Neural-network predictions for known or invented materials.

With ML-r2SCAN+rVV10, we obtain for a (100)-oriented surface of C<sub>22</sub>H<sub>28</sub>CuN<sub>2</sub>O<sub>10</sub> (#2) an ionisation energy of 5.42 eV.

With ML-r2SCAN, we obtain for a (010)-oriented surface of magnesium ferrite (#68) an ionisation energy of 5.91 eV.

Calculations on a (11-20)-oriented surface of Bi<sub>5</sub>Ga<sub>3</sub>Cl<sub>12</sub> (bismuth gallium chloride) (#167) with ML-r2SCAN+rVV10 yield an ionisation energy of 6.52 eV.

Calculations on a (100)-oriented surface of Al<sub>3</sub>F<sub>11</sub>O<sub>2</sub>P<sub>2</sub> (#12) with ML-r2SCAN+rVV10 yield an ionisation energy of 7.19 eV.

With ML-r2SCAN, we obtain for the (110) surface of C30H20Cl2 (P-1) an ionisation energy of 5.10 eV.

Calculations on a (0001)-oriented surface of CaWN<sub>2</sub> (calcium tungsten nitride) (#194) with ML-r2SCAN yield an ionisation energy of 3.21 eV.

With ML-r2SCAN, we obtain for a (110)-oriented surface of BaZn<sub>4</sub>O<sub>5</sub> (barium zinc oxide) (#36) an ionisation energy of 4.75 eV.

With ML-r2SCAN, we obtain for a (100)-oriented surface of CdGeHfO<sub>5</sub> (#15) an ionisation energy of 6.98 eV.

Calculations on the (10-10) surface of Mg5Zn5Te2Se6S2 (P-3m1) with ML-r2SCAN+rVV10 yield an ionisation energy of 5.12 eV.

With ML-r2SCAN, we obtain for a (0001)-oriented surface of trimagnesium diarsenide (#164) an ionisation energy of 3.93 eV.

Calculations on a (001)-oriented surface of AtCrS (#59) with ML-r2SCAN+rVV10 yield an ionisation energy of 5.50 eV.

With ML-r2SCAN, we obtain for the (110) surface of Ca3ZrTi2Hf3O15 (C2/c) an ionisation energy of 6.49 eV.

With ML-r2SCAN+rVV10, we obtain for a (100)-oriented surface of lanthanum orthovanadate (#62) an ionisation energy of 6.58 eV.

With ML-r2SCAN, we obtain for a (010)-oriented surface of BBaO<sub>4</sub>Y (#38) an ionisation energy of 5.11 eV.

With ML-r2SCAN+rVV10, we obtain for a (100)-oriented surface of Br<sub>2</sub>Te<sub>2</sub>Th (#2) an ionisation energy of 5.69 eV.

Calculations on a (010)-oriented surface of gallium orthotantalate (#13) with ML-r2SCAN yield an ionisation energy of 7.62 eV.

Calculations on a (010)-oriented surface of BaCoS<sub>2</sub> (barium cobalt sulfide) (#11) with ML-r2SCAN+rVV10 yield an ionisation energy of 4.10 eV.

Calculations on the (10-11) surface of InGeS (R-3m) with ML-r2SCAN yield an ionisation energy of 5.33 eV.

With ML-r2SCAN+rVV10, we obtain for a (001)-oriented surface of Cu<sub>4</sub>P<sub>8</sub>Si (#88) an ionisation energy of 5.01 eV.

With ML-r2SCAN, we obtain for the (10-10) surface of BeO (P63mc) an ionisation energy of 7.34 eV.

Calculations on a (11-20)-oriented surface of Al<sub>4</sub>As<sub>4</sub>HgS (#160) with ML-r2SCAN yield an ionisation energy of 5.64 eV.

With ML-r2SCAN, we obtain for a (-211)-oriented surface of B<sub>13</sub>C<sub>3</sub>LiMg (#1) an ionisation energy of 4.32 eV.

Calculations on a (01-11)-oriented surface of elemental nitrogen (#164) with ML-r2SCAN yield an ionisation energy of 8.75 eV.

With ML-r2SCAN, we obtain for a (001)-oriented surface of double perovskite MnNiO<sub>6</sub>Y<sub>2</sub> an ionisation energy of 4.89 eV.